Machine-learning estimates, not calculations

Calculations on a nearest-neighbor V_O–Be_i pair in ceria (ceric oxide) with estimated HSE06 (remark: shallow levels aren't counted) yield a (4+/2+) CTL above the VBM of 2.13 eV.

Calculations on a nearest-neighbor F_O–Se_O pair in hexagonal lanthanum sesquioxide (P-3m1) with ML-estimated HSE06 (remark: shallow levels aren't counted) yield a (1+/1-) CTL above the VBM of 4.82 eV.

With surrogate HSE06, we obtain for a nearest-neighbor N_O–C_i pair in alpha-quartz silicon(IV) oxide (P3_221) (remark: shallow levels aren't counted) a (2+/1+) CTL above the VBM of 0.64 eV.

Calculations on vanadium on the Si site paired with interstitial Cr in 4H-carborundum with ML-HSE06 (remark: shallow levels aren't counted) yield a (2+/1+) CTL above the VBM of 0.53 eV.

With estimated HSE06, we obtain for a nearest-neighbor P_Ga–Ga_i pair in wurtzite gallium mononitride (P6_3mc) (remark: shallow levels aren't counted) an acceptor ionization energy (0/1-) of 3.16 eV.

With surrogate HSE06, we obtain for a nearest-neighbor N_Sb–Zr_Ga pair in zinc-blende gallium(III) antimonide (remark: shallow levels aren't counted) a (1+/0) CTL above the VBM of 0.6 eV.

Calculations on Cl on O's site next to a vacancy of O in bixbyite In2O3 (Ia-3) with ML-estimated HSE06 (remark: shallow levels aren't counted) yield a (3+/2+) CTL above the VBM of 2.27 eV.

With ML-predicted HSE06, we obtain for a nearest-neighbor Li_Mg–Re_Mg pair in periclase (magnesium monoxide) (remark: shallow levels aren't counted) a (1-/2-) CTL above the VBM of 6.35 eV.

With estimated HSE06, we obtain for a nearest-neighbor Cu_Sn–Ge_Sn pair in rutile tin(IV) oxide (P4_2/mnm) (remark: shallow levels aren't counted) a (2-/3-) CTL above the VBM of 2.3 eV.

With surrogate HSE06, we obtain for a nearest-neighbor Ti_Hf–W_Hf pair in baddeleyite-type hafnium(IV) oxide (remark: shallow levels aren't counted) a (2-/3-) CTL above the VBM of 5.55 eV.

With ML-estimated HSE06, we obtain for Y on the Al site paired with interstitial vanadium in sapphire (aluminum(III) oxide) (remark: shallow levels aren't counted) a (1+/0) CTL above the VBM of 6.08 eV.

Calculations on Ag on Be's site next to a vacancy of Be in alpha-BeO with estimated HSE06 (remark: shallow levels aren't counted) yield an acceptor ionization energy (0/1-) of 2.01 eV.